Estimates for ideal, clean interfaces

| compound | theory | remark | work of separation [J/m²] |
|---|---|---|---|
| CuSe2(101) deposited on Pb(100) | ML-r2SCAN+rVV10 | - | 0.71 |
| VC(110) with a Ru(0001) overlayer | ML-r2SCAN+rVV10 | this method has passed no lab check, and failed one on pairs that react | 5.34 |
| Sc2C(0001) deposited on ZnWO4(110) | ML-r2SCAN+rVV10 | this method failed a lab check: work of separation | 3.2 |
| NaMgAs(101) deposited on Zn2SnO4(001) [spinel (100)] | ML-r2SCAN+rVV10 | - | 1.74 |
| Fm-3m ScS(100) on Fm-3m Cu(110) | ML-r2SCAN+rVV10 | - | 1.95 |
| I4/mmm In(101) on Pm-3m PrMg(110) | ML-r2SCAN+rVV10 | - | 1.73 |
| Pm-3m LaZn(100) on I4/mcm Zr2Si(101) | ML-r2SCAN+rVV10 | - | 2.75 |
| Rb2O(100) deposited on trigonal La2O3(0001) | ML-r2SCAN+rVV10 | - | 0.27 |
| Re(10-10) deposited on ThGe(100) | ML-r2SCAN+rVV10 | - | 3.78 |
| Bi(01-12) deposited on Ta2N(0001) | ML-r2SCAN+rVV10 | - | 2.93 |
| Ga(111) deposited on MgPd(100) | ML-r2SCAN+rVV10 | - | 3.01 |
| InAs(110) deposited on KDyS2(10-14) | ML-r2SCAN+rVV10 | - | 0.47 |
| Ti2GaC(0001) deposited on Fe3Al2Si4(001) | ML-r2SCAN+rVV10 | - | 4.34 |
| Pt2Si(100) deposited on Mo3B2(100) | ML-r2SCAN+rVV10 | - | 3.9 |
| IrO2(110) deposited on TaO2(110) | ML-r2SCAN+rVV10 | - | 2.88 |
| LaScO3(001) deposited on ZnGa2O4(110) | ML-r2SCAN+rVV10 | - | 2.66 |
| Nb2Se(100) deposited on NbP(101) | ML-r2SCAN+rVV10 | - | 2.1 |
| ScPt3(110) deposited on CaNb2O4(100) | ML-r2SCAN+rVV10 | this method failed a lab check: work of separation | 2.21 |
| Pd(100) deposited on Ba2NF(10-14) | ML-r2SCAN+rVV10 | this method failed a lab check: work of separation | 1.73 |
| Cmcm Zr3AlN(021) on P-6m2 NbN(10-11) | ML-r2SCAN+rVV10 | - | 3.7 |
| P63/mmc Ti3SiC2(0001) on P-31m Ta2N(10-10) | ML-r2SCAN+rVV10 | - | 4.19 |
| N-terminated Ti3AlN(001) with an AgMg(110) overlayer | ML-r2SCAN+rVV10 | this method has passed no lab check, and failed one on pairs that react | 1.92 |
| NbTe4(110) deposited on ScNi2(110) | ML-r2SCAN+rVV10 | - | 2.62 |
| P6422 TaSi2(10-10) on R-3m RbSmSe2(10-14) | ML-r2SCAN+rVV10 | this method failed a lab check: work of separation | 1.28 |